ML-r2SCAN+rVV10 with HSE06 band edges predicts that Pm-3m ScF3(100) on R3m MoS2(0001) has a VBO (ScF3 − MoS2) of -6.07 eV.
ML-r2SCAN+rVV10 with HSE06 band edges gives Pnma MoO3(100) on P42/mnm ZnF2(100) a VBO (MoO3 − ZnF2) of 0.37 eV.
ML-r2SCAN+rVV10 with HSE06 band edges gives the cubic CdSe (110)/Ca3WO6 (010) heterojunction a VBO (CdSe − Ca3WO6) of 1.94 eV.
ML-r2SCAN+rVV10 with HSE06 band edges predicts that the SiO2 (101) [P4_12_12]/Pb2ZrTiO6 (110) [perovskite (100)] heterojunction has a VBO (SiO2 − Pb2ZrTiO6) of -2.00 eV.
ML-r2SCAN+rVV10 with HSE06 band edges gives the tetragonal BaTiO3 (100)/YNbO4 (010) heterojunction a VBO (BaTiO3 − YNbO4) of 1.53 eV.
ML-r2SCAN+rVV10 with HSE06 band edges gives the ZrSiO4 (110)/Ta3N5 (001) heterojunction a VBO (ZrSiO4 − Ta3N5) of -3.11 eV.
ML-r2SCAN+rVV10 with HSE06 band edges predicts that F-43m ZnSe(100) on P3121 Te(10-10) has a VBO (ZnSe − Te) of -0.54 eV.
ML-r2SCAN+rVV10 with HSE06 band edges gives P-3m1 CaCd2P2(0001) on I-42d CuGaS2(101) a VBO (CaCd2P2 − CuGaS2) of 0.67 eV.
ML-r2SCAN+rVV10 with HSE06 band edges gives the AlInAs2 (112) [zincblende (110)]/cubic GaN (100) heterojunction a VBO (AlInAs2 − GaN) of 1.50 eV.
ML-r2SCAN+rVV10 with HSE06 band edges predicts that the cubic ZnS (110)/B (01-12) heterojunction has a VBO (ZnS − B) of -1.74 eV.
ML-r2SCAN+rVV10 with HSE06 band edges predicts that the PbF2 (110)/tetragonal BaTiO3 (110) heterojunction has a VBO (PbF2 − BaTiO3) of -0.85 eV.
ML-r2SCAN+rVV10 with HSE06 band edges gives the NdScO3 (100)/RbLaO2 (10-14) heterojunction (remark: 4f levels left out) a VBO (NdScO3 − RbLaO2) of -0.70 eV.
ML-r2SCAN+rVV10 with HSE06 band edges predicts that the BaSnO3 (100)/hexagonal MoTe2 (0001) heterojunction, lattice match 2 has a VBO (BaSnO3 − MoTe2) of -1.30 eV.
ML-r2SCAN+rVV10 with HSE06 band edges predicts that the SiO2 (100) [P4_12_12]/FeP2 (010) heterojunction has a VBO (SiO2 − FeP2) of -2.91 eV.
ML-r2SCAN+rVV10 with HSE06 band edges predicts that the ZnGeO3 (0001)/NdBO3 (101) heterojunction (remark: 4f levels left out) has a VBO (ZnGeO3 − NdBO3) of -0.12 eV.
ML-r2SCAN+rVV10 with HSE06 band edges predicts that F-43m GaP(111)B on P63/mmc YCuO2(10-10) has a VBO (GaP − YCuO2) of 1.33 eV.
ML-r2SCAN+rVV10 with HSE06 band edges gives the BaAu2P4 (001)/hexagonal CdSe (10-10) heterojunction a VBO (BaAu2P4 − CdSe) of 0.85 eV.
ML-r2SCAN+rVV10 with HSE06 band edges gives the CrN (100)/BaSb2O6 (10-11) heterojunction a VBO (CrN − BaSb2O6) of 3.11 eV.
ML-r2SCAN+rVV10 with HSE06 band edges predicts that the TcP3 (100)/GaSe (0001) [P6_3/mmc] heterojunction has a VBO (TcP3 − GaSe) of 0.06 eV.
ML-r2SCAN+rVV10 with HSE06 band edges predicts that F-43m BeTe(100) on I-42m Cu2WS4(001) has a VBO (BeTe − Cu2WS4) of 1.89 eV.
ML-r2SCAN+rVV10 with HSE06 band edges predicts that the 4H SiC (11-20)/SnSe (010) [Cmcm] heterojunction has a VBO (SiC − SnSe) of -1.12 eV.
ML-r2SCAN+rVV10 with HSE06 band edges gives the MgBr2 (0001)/AgAlS2 (101) heterojunction a VBO (MgBr2 − AgAlS2) of -1.49 eV.
ML-r2SCAN+rVV10 with HSE06 band edges gives the InGaAs2 (100) [zincblende (110)]/Sr3As4 (110) heterojunction a VBO (InGaAs2 − Sr3As4) of 0.07 eV.
ML-r2SCAN+rVV10 with HSE06 band edges predicts that the MgAs4 (100)/Al5Ge3N (0001) [P6_3/mmc] heterojunction has a VBO (MgAs4 − Al5Ge3N) of -0.32 eV.